Rough figures, taken from calculations and perturbed at random

monoclinic HfO2, nearest-neighbour configuration of the Sr_Hf substitutional defect and substitutional In on the Hf site; approximate HSE06; binding energy evaluated at mid-gap: -0.45 eV
cubic diamond (C), Ge substituting for C immediately neighbouring one Sn atom in place of a host C atom; approximate HSE06 (remark: Ge_C–Sn_C(+2) may not be converged; Ge_C–Sn_C(+1) may not be converged); transition level for +2/+1 relative to the VBM: 0.99 eV
diamond-cubic Ge, As_Ge substitution paired with B substituting for Ge; approximate HSE06; reaction energy gain for As_Ge(+1) + B_Ge(-1) → As_Ge–B_Ge(0): 0.24 eV
cubic BN, interstitial H; approximate HSE06; transition level for +1/0 relative to the VBM: 3.98 eV